Estimates for ideal, clean interfaces

YGe(111) grown on Ti2N(111) was studied in surrogate r2SCAN+rVV10, where its interface separation energy equals 3.2 J/m².
ZrGe2(010) grown on Pb2OClF(010) was studied in surrogate r2SCAN+rVV10 (remark: this method failed a lab check: work of separation), where its interface separation energy equals 0.9 J/m².